Estimates from a network trained on simulations for known or invented materials.

Task: estimate the ML-r²SCAN result for amorphous La2O3-doped SiO2 (4.7 mol% La2O3) (remark: a learned potential made the glass).
Answer: formation energy -2.99 eV per atom

Q: What does ML-r²SCAN give for a-Sc2O3-SiO2-Y2O3 (37.5 mol% Sc2O3 and 9.6 mol% Y2O3, balance SiO2) (remark: a learned potential made the glass)?
A: The formation energy is -3.40 eV per atom.

Q: What does ML-r2SCAN+D3 give for a-S45Te37Si18 (remark: a learned potential made the glass)?
A: The formation energy is -0.30 eV per atom.

Q: What does ML-r²SCAN give for amorphous Ga58La35Sc7 oxynitride with 20% N (remark: a learned potential made the glass)?
A: The formation energy is -2.44 eV per atom.

Task: estimate the ML-r2SCAN+D3 result for a-Te82As14Ge4 (remark: a learned potential made the glass).
Answer: formation energy 0.12 eV per atom

Task: estimate the ML-r2SCAN+D3 result for a-Te48S26Ge10Si9Sb7 (remark: a learned potential made the glass).
Answer: formation energy -0.14 eV per atom

Task: estimate the ML-r2SCAN+D3 result for amorphous Si17Sb7S76 (remark: a learned potential made the glass).
Answer: formation energy -0.33 eV per atom

Task: estimate the ML-r2SCAN+D3 result for amorphous Si22Sb11As6Se61 (remark: a learned potential made the glass).
Answer: formation energy -0.30 eV per atom

Q: What does ML-r2SCAN+D3 give for amorphous As37Sb13Se50 (remark: a learned potential made the glass)?
A: The formation energy is -0.04 eV per atom.

Task: estimate the ML-r2SCAN+D3 result for a-Se40As30Ge19Te11 (remark: a learned potential made the glass).
Answer: formation energy -0.03 eV per atom

Q: What does ML-r2SCAN+D3 give for a-S50Y20Se11Sb10Ga9 (remark: a learned potential made the glass)?
A: The formation energy is -1.08 eV per atom.

Q: What does ML-r2SCAN+D3 give for a-Ga0.75Te0.25 (remark: a learned potential made the glass)?
A: The formation energy is -0.31 eV per atom.

Q: What does ML-r2SCAN+D3 give for a-Te36Si29Ga24Se11 (remark: a learned potential made the glass)?
A: The formation energy is -0.18 eV per atom.

Q: What does ML-r2SCAN+D3 give for a-As0.75Se0.25 (remark: a learned potential made the glass)?
A: The formation energy is 0.06 eV per atom.

Task: estimate the ML-r2SCAN+D3 result for a-S51Ge20Sb18Se11 (remark: a learned potential made the glass).
Answer: formation energy -0.24 eV per atom

Task: estimate the ML-r²SCAN result for amorphous Si51Al45Ti4 oxide (remark: a learned potential made the glass).
Answer: formation energy -3.00 eV per atom